ML estimates

ML-DFT-r2SCAN run on Co6RhPt (space group P4/mmm) finished: interband ε2 at 1 eV = 37
ML-DFT-r2SCAN run on NbAu₉Ga₂ (space group #123) finished: interband ε2 at 1 eV = 48